Surrogate-model predictions

At the estimated r²SCAN+rVV10 level, hexagonal Co(0001) on top of tetragonal CoGa3(001) shows an interface separation energy of 3.2 J m-2.